Estimated by a model fitted to DFT

surrogate HSE06 predicts that a complex of Te at a S site and a H interstitial in 2H-WS2 has an energy lowering upon pairing, Te_S(0) + H_i(-1) → Te_S–H_i(-1) of 0.1 eV.
ML-predicted HSE06 gives Fe at a site normally held by Ga as a nearest neighbour of C on the O sublattice in monoclinic Ga2O3 (remark: shallow levels aren't counted) a transition level above valence band (-1/-2) of 4.17 eV.
ML-predicted HSE06 predicts that substitutional Ag on the Si site paired with the Cu_i defect at nearest-neighbour distance in silicon (remark: shallow levels aren't counted) has a transition level for 0/-1 relative to the VBM of 0.75 eV.
ML-r2SCAN gives vanadium hopping between interstitial positions in orthorhombic disilicon dinitride oxide (3+ charge state) a migration barrier of 0.88 eV.
estimated HSE06 gives Nb on the Hf site next to a Cu_i interstitial in monoclinic HfO2 a binding energy associated with Nb_Hf(-1) + Cu_i(-1) → Nb_Hf–Cu_i(-2) of 0.2 eV.
estimated HSE06 gives substitutional Ge on the Sn sublattice beside Ga in place of one Sn atom in α-SnO in P4/nmm a binding energy for Ga_Sn(-1) + Ge_Sn(0) → Ga_Sn–Ge_Sn(-1) of 0 eV.
ML-HSE06 gives substitutional Al on the Si site paired with a single N interstitial at nearest-neighbour distance in 4H-SiC (remark: shallow levels aren't counted) a ε(+1/0) referenced to the valence band edge of 0.53 eV.
estimated HSE06 predicts that Fe interstitial with charge +2 in TiO2 (anatase) has a long-range migration barrier of 0.84 eV.
estimated r2SCAN gives the +4 state of Hf atom at an interstitial site in orthorhombic YF3 a migration barrier of 2.25 eV.
ML-HSE06 predicts that the Be_Ge-Cl_O pair in rutile GeO2 in P42/mnm (remark: shallow levels aren't counted) has an energy of the +1/0 transition below the conduction band bottom of 3.16 eV.
surrogate r2SCAN predicts that Au(i) [+2] in α-Al2O3 has a migration barrier of 1.93 eV.
surrogate HSE06 predicts that a single K atom replacing Ga and an extra Na atom between lattice sites side by side in wurtzite GaN in P63mc has a reaction energy gain for K_Ga(-2) + Na_i(+1) → K_Ga–Na_i(-1) of 1.27 eV.